# Surrogate-model predictions for real and hypothetical materials (not calculations)

| formula | space group | method | optical polarizability [Å³ per formula unit] |
|---|---|---|---|
| Cs2NaCl3(CN)6 | P6_3/mmc | ML-r²SCAN | 28.2 |
| C7H6CuIN4 | C2 | ML-HSE | 24.4 |
| (H3O)2SnF6 | C2/c | ML-HSE | 9.1 |
| Ba2Sr(PO4)2 | R-3m | ML-HSE | 17.3 |
| La2Mg2Te5 | P-4m2 | ML-HSE | 48.4 |
| CuGeP2 | I-42d | ML-HSE | 13.6 |
| Ba2VS3F2 | Pm | ML-r2SCAN and HSE06 | 23.3 |
| Ge2SiO6 | C2/c | ML-r²SCAN | 10.7 |
| ZnMnCu2F6 | Fm-3m | ML-HSE | 11.0 |
| Sr2MoO4 | P2_12_12_1 | ML-r2SCAN+U and HSE06 | 13.1 |
| SrLaMnSnO6 | P1 | ML-HSE | 16.2 |
| SrLuLiSe3 | Pmm2 | ML-HSE | 20.1 |